1. BeAl2TeSe3 (P1): ML-r2SCAN static dielectric constant 8
2. NaLiRuF6 (P312): ML-r2SCAN0 static dielectric constant 5.3